Rough figures, taken from calculations and perturbed at random

crystal  symmetry  case  method  remark  result
w-AlN  -  one Ca atom in place of a host Al atom with the N vacancy as its nearest neighbour  approximate HSE06  -  energy of the -1/-2 transition above the valence band top 5.04 eV
α-Al2O3  R-3c  nearest-neighbour pair of a vacancy on the O sublattice and a single C atom replacing O  approximate HSE06  the host may rearrange around C_O–v_O(+8); C_O–v_O(+8) may not be converged; C_O–v_O(+6) can rearrange into a lower defect; the host may rearrange around C_O–v_O(+6); C_O–v_O(+6) may not be converged  (+8/+6) level measured from the valence band maximum 0.3 eV
cubic Sc2O3  Ia-3  single Si atom replacing Sc immediately neighbouring a single N atom replacing O  approximate HSE06  -  transition level above valence band (+1/0) 1.98 eV
SnO  P4/nmm  C migration by the vacancy mechanism, tetragonal, on O's site, paired with a vacancy of O, charge 0  approximate r2SCAN  -  energy barrier for diffusion (excluding formation) (within the (0 0 1) plane) 0.92 eV
ferroelectric orthorhombic HfO2  -  one Al atom in place of a host Hf atom with Ta on the Hf sublattice as its nearest neighbour  approximate HSE06  some electrons of Al_Hf–Ta_Hf(-4) may be the host's own; Al_Hf–Ta_Hf(-4) may not be converged; some electrons of Al_Hf–Ta_Hf(-5) may be the host's own; Al_Hf–Ta_Hf(-5) may not be converged  transition level above valence band (-4/-5) 5.34 eV
cuprite Cu2O  -  Na on Cu's site next to a vacancy of Cu  approximate HSE06  -  binding energy for E_F pinned at the conduction band's bottom 0.74 eV
diamond cubic Si  Fd-3m  B replacing a Si atom next to Zn replacing a Si atom  approximate HSE06  -  thermodynamic 0/-1 level above the valence band 0.43 eV
HfZrO4  Pc  one Ta atom in place of a host Hf atom as a nearest neighbour of the La-on-Hf substitution, an ordered alloy  approximate HSE06  the host may rearrange around La_Hf–Ta_Hf(+2)  (+2/+1) level measured from the valence band maximum 0.63 eV
4H-SiC  -  fluorine on the carbon site next to a carbon vacancy  approximate HSE06  -  pair binding energy (F_C(+1) + v_C(0) → F_C–v_C(+1)) 1.88 eV
wurtzite ZnO  -  nearest-neighbour pair of the Cu_Zn substitutional defect and the O vacancy  approximate HSE06  -  defect-pair binding energy for Cu_Zn(0) + v_O(+1) → Cu_Zn–v_O(+1) 1.01 eV
rhombohedral LaAlO3  -  nearest-neighbour configuration of substitutional Ca on the La site and a vacant O site  approximate HSE06  -  binding energy (positive if they attract) (Ca_La(0) + v_O(+2) → Ca_La–v_O(+2)) 0.19 eV
alpha-quartz SiO2  P3221  first-neighbour pair formed by one C atom in place of a host Si atom and the Si vacancy  approximate HSE06  C_Si–v_Si(-4) may not be converged; C_Si–v_Si can rearrange into a lower defect; v_Si(-4) may not be converged  complex binding energy, C_Si(0) + v_Si(-4) → C_Si–v_Si(-4) 0.71 eV
hexagonal GaN  -  nearest-neighbor pair of substitutional Cd on the Ga sublattice and substitutional B on the Ga sublattice  approximate HSE06  -  ε(0/-1) − E_V 0.38 eV
cubic Y2O3  -  V_O-V_O pair  approximate HSE06  -  position of the +1/0 level above the VBM 4.61 eV
sphalerite ZnTe  -  Cl at a Te site beside Al replacing a Zn atom  approximate HSE06  the host may rearrange around Al_Zn–Cl_Te(0); Al_Zn–Cl_Te(-2) can rearrange into a lower defect; the host may rearrange around Al_Zn–Cl_Te(-2); Al_Zn–Cl_Te can rearrange into a lower defect  transition level above valence band (0/-2) 1.9 eV
monoclinic ZrO2  -  Ca substituting for Zr and the Ge_Zr substitutional defect side by side  approximate HSE06  -  binding energy (positive if they attract) (Ca_Zr(-2) + Ge_Zr(0) → Ca_Zr–Ge_Zr(-2)) -0.3 eV